# Surrogate-model predictions for possibly hypothetical materials

We ran ML-r²SCAN on a Nb₃Bi gate on a-HfO₂, interfacial oxygen 2 nm⁻² (remark: a learned potential made the glass; this method failed a lab check) and found that its effective work function is 4.06 eV.

When BiNa₃Se₃ (P2₁3, No. 198) is calculated with ML-r²SCAN, the static permittivity is 14.0.

We ran ML-r²SCAN on a Cu₂La(112̄2) slab (P6/mmm, No. 191) and found that its work function is 3.07 eV.

We ran ML-r²SCAN on a Cu₅Sn(202̄1) slab (P6/mmm, No. 191) and found that its work function is 4.51 eV.

We ran ML-r2SCAN, averaged at 300 K, over all directions on C₃Sc₃Y (R3c, No. 161) and found that its mean hole mass is 0.34 mₑ.

When the Ba₂OTe(001)/CaO₂(001) heterojunction is calculated with ML-r2SCAN+rVV10 with HSE06 band edges, the valence offset (film less substrate) is 2.00 eV.

We ran ML-r²SCAN on the (001) surface of Rh5Ir4Pt (P4/mmm) and found that its surface energy is 2.31 J/m2.

When Ba₃In₄P₁₄ (F4̄3m, No. 216) is calculated with ML-r2SCAN+rVV10, the hole mass is 0.97 m_e.

When ScCrO₃ (scandium chromite) (R3c, No. 161) is calculated with ML-r²SCAN, the bulk modulus is 207 GPa.

We ran ML-r2SCAN+rVV10 on the cubic CdS(110)/Ba₂ZnN₂(001) interface (remark: this method failed a lab check) and found that its work of separation is 0.82 J/m².

When LaPt on amorphous Al2O3 with 4.5 O/nm² between them is calculated with ML-r²SCAN (remark: a learned potential made the glass; this method failed a lab check), the effective work function is 3.59 eV.

We ran an ML model of a dielectric-dependent hybrid + SOC on the KₓAg₁₋ₓNbO₃ (x = 0.5)/SrSnO₃ interface, (001) orientation, at the in-plane lattice constant of SrHf₀.₂₅Ti₀.₇₅O₃ (remark: this method failed a lab check) and found that its electron barrier from the first layer into the second is 0.87 eV.